formula & space group & system & theory & remark & result \\
\hline
YAl₂In & #225 & paired In-on-Y and Y-on-In antisites, charge: 0 & ML-r2SCAN & - & energy to exchange two nearby atoms 1.82 eV \\
RbCdGeP₂ & #2 & (101̄) slab & ML-r2SCAN+rVV10 & - & ionization energy 3.32 eV \\
amorphous Y₂O₃-doped SiO₂ (1 mol% Y₂O₃) & - & - & an ML model of a learned potential & - & density 2.23 g/cm³ \\
Sc2TeSe2 & Fddd & (111) surface & ML-r2SCAN+rVV10 & - & surface energy 0.57 J/m² \\
Ca3ScAlTi2SiO12 & I-42d & - & ML-HSE06 & - & predicted band gap 4.84 eV \\
YAuS₂ & #166 & - & ML-HSEsol & without LO-TO splitting & highest zone-center phonon 400 cm⁻¹ \\
amorphous Si₀.₇₉Hf₀.₂₁O₂ & - & - & ML-r2SCAN & a learned potential made the glass & static dielectric constant 5.40 \\
Zr (0001)–rutile-type TiO₂ (100) interface & - & - & ML-r2SCAN+rVV10 with HSE06 band edges & - & electron barrier 0.31 eV \\